Surrogate-model predictions

| compound | system | functional | equilibrium binding energy at the conduction band's bottom [eV] |
|---|---|---|---|
| monoclinic HfO2 | C occupying one Hf site next to a single S atom replacing O | estimated HSE06 | 2.11 |